Properties predicted by machine learning for materials that may not exist.

With ML-r2SCAN+rVV10, we obtain for cubic V$_3$Ge (100)/hexagonal Ta$_2$AlC (0001), lattice match 2 (remark: this method failed a lab check) a separation work of 4.69 J m-2. With ML-r²SCAN, we obtain for a TiGa$_3$/BP (110) Schottky contact an energy per unit interface area of 1.63 J m-2. Calculations on the Na (110)/Sn-terminated orthorhombic perovskite-type CaSnO$_3$ (010) interface with ML-r2SCAN+rVV10 (remark: this method failed a lab check) yield an ideal work of separation (W$_{sep}$) of 1.62 J m-2. Calculations on amorphous Hf90La10 oxynitride with 28% N with ML-r2SCAN with HSE06's shift (remark: a learned potential made the glass; this method failed a lab check) yield an estimated band gap energy by the Tauc method of 3.69 eV. With ML-r²SCAN, we obtain for the Cu host with Ba solute at T = 850 K a ΔG$_{seg}$ (bulk → GB) of -2.26 eV. Calculations on the Ga (010)/monoclinic tungsten trioxide-type WO$_3$ (001) interface with ML-r2SCAN+rVV10 with HSE06 band edges yield an n-type SBH of 0.07 eV. With ML-r²SCAN, we obtain for CdNi2 (Cmcm) a modulus of elasticity in shear of 51 GPa. Calculations on triclinic Na$_4$FeVTe$_2$O$_{12}$ (#1) with ML-r2SCAN+U yield a hole mass of 6.2 mₑ.